Estimates, from a fitted model

For each compound: ML-estimated electron affinity χ [eV]; ML-estimated melting point [K]; ML-estimated room-temperature thermal conductivity [W/(m K)]; ML-estimated rigidity [GPa]; ML-estimated highest optical mode frequency [cm⁻¹]
PdBr4 is 5.40 423 1.69 7.2 280
Cs7K6Sn2As7 is 1.11 900 0.471 7.9 224